Fd-3m HfW2(100) on F-43m ZnSe(110) was studied in ML-r2SCAN+rVV10 (remark: this method failed a lab check), where its work of separation equals 2.62 J/m².

a film of cubic ZnS(111)B on monoclinic ZrSe3(001) was studied in ML-r2SCAN+rVV10 (remark: this method failed a lab check), where its work of separation equals 0.39 J/m².

Within ML-r2SCAN+rVV10, a film of hexagonal AuSn(10-11) on Chevrel-phase Mo3Te4(10-11) (remark: this method failed a lab check) is found to have a work of separation of 0.91 J/m².

a film of cubic ScN(100) on monoclinic SrBi2O4(100) was studied in ML-r2SCAN+rVV10 (remark: this method failed a lab check), where its work of separation equals 0.46 J/m².

a film of orthorhombic NbB(111) on rhombohedral Ba2PCl(10-14) was studied in ML-r2SCAN+rVV10 (remark: this method failed a lab check), where its work of separation equals 1.46 J/m².

P-43m Cu3NbS4(110) on Fm-3m Mg2Sn(110) was studied in ML-r2SCAN+rVV10 (remark: this method failed a lab check), where its work of separation equals 0.92 J/m².

Within ML-r2SCAN+rVV10, I-4 Ni3P(100) on R-3m RbHoSe2(10-14) (remark: this method failed a lab check) is found to have a work of separation of 1.26 J/m².

Within ML-r2SCAN+rVV10, a film of cubic CdTe(110) on Nb5Al6(010) [Cmmm] (remark: this method failed a lab check) is found to have a work of separation of 1.57 J/m².

a film of body-centered tetragonal In(101) on rhombohedral Al2O3(0001) was studied in ML-r2SCAN+rVV10 (remark: this method failed a lab check), where its work of separation equals 0.82 J/m².

a film of orthorhombic SrN6(011) on cubic GeTe(100) was studied in ML-r2SCAN+rVV10 (remark: this method failed a lab check), where its work of separation equals 0.27 J/m².

a film of CsCl-type TmTl(110) on monoclinic ZrSe3(001) was studied in ML-r2SCAN+rVV10 (remark: this method failed a lab check), where its work of separation equals 1.83 J/m².

Within ML-r2SCAN+rVV10, a film of cubic CoSi2(111) on cubic CdTe(110) (remark: this method failed a lab check) is found to have a work of separation of 0.81 J/m².